Surrogate-model predictions for real and hypothetical materials (not simulated directly):

| formula | symmetry | system | functional | remark | predicted surface electronic gap [eV] |
|---|---|---|---|---|---|
| Ba2SrP24(0 2 3) surface | #2 | - | ML-DFT-r2SCAN | - | 1.02 |
| SbOBr | P21/c | (100) surface | ML-DFT-r2SCAN | - | 2.99 |
| K3Ni3PBr12(0 0 1) surface | #2 | - | ML-r2SCAN+U+rVV10 | - | 1.44 |
| BaLiP | P63/mmc | (10-12) surface | ML-r2SCAN+rVV10 | - | 0.98 |
| GaInAsP(11-20) surface | #160 | - | ML-DFT-r2SCAN | - | 0.45 |
| RbLa(SO4)2(1 1 0) surface | #69 | - | ML-DFT-r2SCAN | - | 4.96 |
| Sc3TaO7 | Cmcm | (021) surface | ML-DFT-r2SCAN | - | 3.48 |
| FeVUO7(1 -1 1) surface | #2 | - | ML-r2SCAN+U | - | 1.93 |
| Na3Ca3Nd4O15 | P42/m | (102) surface | ML-r2SCAN+U | 4f levels left out | 0.65 |
| Rb3La2V3O12 | C2/c | (110) surface | ML-DFT-r2SCAN | - | 3.46 |
| ZnSiO3 (zinc metasilicate) | #72 | (1 0 0) face | ML-DFT-r2SCAN | - | 3.84 |
| TlFeO3 | Pnma | (121) surface | ML-r2SCAN+U | - | 0.84 |
| Cs(NH3)OH(0 1 1) surface | #14 | - | ML-r2SCAN+rVV10 | - | 3.31 |
| C28H24N6 | P-1 | (1-11) surface | ML-r2SCAN+rVV10 | - | 2.65 |
| double perovskite NaPr2IrO6(0 1 0) surface | - | - | ML-DFT-r2SCAN | 4f levels left out | 0.35 |
| SbInO4(0 1 0) surface | #65 | - | ML-DFT-r2SCAN | - | 1.23 |